Estimated by a model fitted to DFT

| Crystal | Functional | Remark | Work of separation [J/m2] |
|---|---|---|---|
| Fm-3m ErSb(100) on R3m CsGeI3(11-20) | ML-estimated r2SCAN+rVV10 | this method failed a lab check: work of separation | 0.38 |
| Ti(0001) (P63/mmc) deposited on AlGaN2(010) (Pmc21) [wurtzite (10-10)] | ML-estimated r2SCAN+rVV10 | this method failed a lab check: work of separation | 3.39 |